Estimated by a model fitted to DFT

ML-predicted r²SCAN+rVV10 gives Cu3Ge(001) (Pmmn) on Tb(0001) (P63/mmc) an ideal work of separation of 2.93 J/m².